## La2SnS4 in I-42d, neutral S vacancy, S-rich
ML-r²SCAN+rVV10 results
formation energy: 3.3 eV

## orthorhombic CsS(101) on hexagonal Al5C3N(0001)
ML-r²SCAN+rVV10 with HSE06 band edges results
valence offset (film less substrate): -0.2 eV

## YThCu6Ga4(20-21) in P6/mmm
ML-r²SCAN results
surface energy: 1.4 J/m2

## ZnAt2 in C2/m
ML-r²SCAN+rVV10 results
remark: without LO-TO splitting
highest zone-center phonon: 183 cm-1